These calculated values have been blurred a little, so none is exact

TiSi2 (Fddd), Sn migration by the vacancy mechanism, C54, on Ti's site, paired with a vacancy of Ti by approximate r2SCAN -> migration enthalpy (along [1 0 1]) 3.92 eV
zinc telluride (ZnTe), interstitial vanadium diffusion, doubly positive, unpaired electrons: 3 by approximate r2SCAN (remark: The search reached its limit of time before it had tried every likely hop, so a lower path is likelier than usual) -> three-dimensional migration energy 1.11 eV
YOF, Sb(i), q = -1, rhombohedral by approximate HSE06 (remark: In r2SCAN the search met a form with two or more host atoms on other elements' sites, 1.8 eV under the path's top) -> kinetic barrier to long-range diffusion (within the (0 0 1) plane) 1.71 eV
SiC (P63mc), P on interstitial sites, q = -1, 4H by approximate r2SCAN -> migration enthalpy (within the (0 0 1) plane) 1 eV
GeO2 (P42/mnm), lanthanum migration by the interstitial mechanism, rutile, charge +3 by approximate r2SCAN (remark: r2SCAN's barrier changed by -0.31 eV from the smaller supercell to the larger, so it may not be converged in the cell's size; In r2SCAN a form with the displaced host atom further from the guest, or the host further rearranged, lies up to 0.1 eV below the lowest compact form) -> long-range migration barrier (in all three dimensions) 1.83 eV
HfO2 (Pca21), migration of interstitial Ti, polar orthorhombic, charge +4 by approximate r2SCAN -> activation energy for migration (along [0 0 1]) 2.3 eV
BAs (F-43m), migration of interstitial Fe, zinc-blende, charge 0, unpaired electrons: 2 by approximate r2SCAN -> migration barrier (in all three dimensions) 1.99 eV
orthorhombic NiSi, Nb_Ni + V_Ni complex by approximate r2SCAN -> hopping barrier for long-range diffusion (along [0 1 0]) 1.46 eV
C (Fd-3m), Ge_C + V_C complex [-2], diamond-cubic by approximate r2SCAN -> activation energy for migration (in all three dimensions) 8.47 eV
ZnS, interstitial In in charge state +1, zinc-blende by approximate r2SCAN -> migration barrier (in all three dimensions) 0.31 eV
orthorhombic YF3, interstitial N atoms [-3] by approximate r2SCAN (remark: r2SCAN's barrier changed by +0.31 eV from the smaller supercell to the larger, so it may not be converged in the cell's size) -> kinetic barrier to long-range diffusion (along [0 0 1]) 1.59 eV
Ta (Im-3m), Cu migration by the vacancy mechanism, bcc, on Ta's site, paired with a vacancy of Ta by approximate r2SCAN -> activation energy for migration (in all three dimensions) 1.61 eV
CdTe (F-43m), Mo(i)^+1, zinc-blende, unpaired electrons: 5 by approximate HSE06 -> kinetic barrier to long-range diffusion (in all three dimensions) 0.22 eV
hafnon, HfSiO4, Ni interstitial in charge state 0 by approximate r2SCAN -> migration enthalpy (along [0 0 1]) 0.39 eV
InGaZnO4 (P2/m), interstitial B diffusion, ordered crystalline, charge +3 by approximate r2SCAN -> energy barrier for diffusion (excluding formation) (along [0 1 0]) 1.39 eV
garnet Y3Al5O12, interstitial S atom in charge state -2 by approximate HSE06 (remark: r2SCAN's barrier changed by +0.52 eV from the smaller supercell to the larger, so it may not be converged in the cell's size; In r2SCAN a form with the displaced host atom further from the guest, or the host further rearranged, lies up to 0.4 eV below the lowest compact form) -> migration barrier (along [1 -1 -1]) 1.9 eV
hexagonal BN, interstitial vanadium diffusion, 2+ charge state, unpaired electrons: 3 by approximate DFT-r2SCAN -> migration barrier (within the (0 0 1) plane) 1.57 eV
Sc2O3, interstitial Ta atoms [+5], bixbyite by approximate r2SCAN (remark: r2SCAN's barrier changed by -0.33 eV from the smaller supercell to the larger, so it may not be converged in the cell's size) -> migration barrier (in all three dimensions) 3.2 eV
ZrN, Cu substituting Zr and migrating via a Zr vacancy, rock-salt by approximate r2SCAN -> migration barrier (in all three dimensions) 3.37 eV
MgO, +1 state of interstitially diffusing F, rock-salt by approximate r2SCAN (remark: At the highest saddle the closed shell isn't the lowest electronic state) -> migration barrier (in all three dimensions) 2.05 eV
SiGe, Pd atom at an interstitial site in the 0 charge state, ordered zinc-blende by approximate r2SCAN -> migration barrier (in all three dimensions) 0.29 eV
AlN, mobile interstitial Ar in the 0 charge state, wurtzite by approximate HSE06 (remark: r2SCAN's barrier changed by +0.46 eV from the smaller supercell to the larger, so it may not be converged in the cell's size) -> migration barrier (within the (0 0 1) plane) 1.96 eV
wurtzite GaN, +2 state of the interstitial Co atom, unpaired electrons: 3 by approximate r2SCAN -> diffusion barrier (within the (0 0 1) plane) 1.29 eV
wurtzite BeO, +1 state of vacancy-mediated Cl_O (V_O partner) by approximate HSE06 (remark: At the highest saddle the closed shell isn't the lowest electronic state) -> kinetic barrier to long-range diffusion (within the (0 0 1) plane) 5.17 eV
monoclinic ZrO2, interstitial Ta atom, q = +5 by approximate r2SCAN (remark: The lowest form's or the saddle's largest moves, in the smaller cell and then in HSE06, add up to over 0.8 Å, so HSE06's value is less sure) -> rate-limiting migration barrier (along [1 0 1]) 1.95 eV
silicon, Ga(Si) diffusing via V(Si) in the 0 charge state, unpaired electrons: 1 by approximate HSE06 -> migration barrier (in all three dimensions) 1.34 eV
Cu2O (Pn-3m), H_int [-1], cuprite by approximate r2SCAN (remark: The lowest form's or the saddle's largest moves, in the smaller cell and then in HSE06, add up to over 0.8 Å, so HSE06's value is less sure) -> migration barrier (in all three dimensions) 0.29 eV
ZnSe (F-43m), 0 state of diffusing He interstitials, zinc-blende by approximate r2SCAN -> diffusion barrier (in all three dimensions) 0.78 eV
β-Si3N4, interstitially diffusing B carrying total charge +1 by approximate r2SCAN -> migration barrier (along [0 0 1]) 1.39 eV
TiO2 (P42/mnm), Ge_Ti + V_Ti complex, q = -4, rutile by approximate r2SCAN -> rate-limiting migration barrier (along [0 0 1]) 1.46 eV
bixbyite Y2O3, interstitially diffusing Ta [+2], unpaired electrons: 3 by approximate HSE06 (remark: If the spin changes on the way, to 1 unpaired electrons, the barrier in r2SCAN could be as low as 2.12 eV; If the spin changes on the way, to 1 unpaired electrons, the barrier in HSE06 could be as low as 2.26 eV) -> migration enthalpy (in all three dimensions) 2.44 eV
zinc-blende InP, In-site Ti with an adjacent In vacancy in charge state -2 by approximate r2SCAN -> rate-limiting migration barrier (in all three dimensions) 1.67 eV